ML estimates for possibly hypothetical materials

At the ML-DFT-r2SCAN level, BaSr3Si2Sn14 (space group I4mm) shows a shear modulus of 15 GPa.
At the ML-DFT-r2SCAN level, K2HfReO6 (space group Fm-3m) shows a plasma energy ħω_p of 2.8 eV.
At the ML model of a learned potential level, glassy Al0.7Ta0.15Si0.15O1.725 shows a dens. of 3.8 g/cm³.
At the ML-DFT-r2SCAN level, the (111) facet of Ca2IrSn6 (space group Amm2) shows a γ_surf of 0.7 J/m2.
According to ML-PBE0, KInPt2O6 (space group R-3) has a static dielectric constant κ of 7.
According to ML-r²SCAN+rVV10, glassy Ga0.88Ge0.12O1.56 (remark: a learned potential made the glass) has a formation energy relative to the pure elements of -2.0 eV/atom.
According to ML-r²SCAN with HSE06's shift, amorphous Ti31Pb34Se35 (remark: a learned potential made the glass; this method failed a lab check) has an estimated E_Tauc of 1.6 eV.
According to ML-r²SCAN+U+rVV10, Ge3RhBr14O2 (space group Cm) has an estimated bandgap energy of 0.5 eV.
According to ML-r²SCAN+rVV10, Li4Y5NpCdTe12 (space group P2_1) has a formation energy from the elements of -1.4 eV/atom.
According to ML-DFT-r2SCAN, the (111) surface of Ag2CuZn (space group Fm-3m) has a γ_surf of 1.2 J/m2.
At the ML-DFT-r2SCAN level, rubidium hexachloroplatinate (space group Fm-3m) shows a compression modulus of 15 GPa.
At the ML-DFT-r2SCAN level, amorphous Ta50Mg44Y6 oxide (remark: a learned potential made the glass) shows a zero-frequency dielectric constant of 16.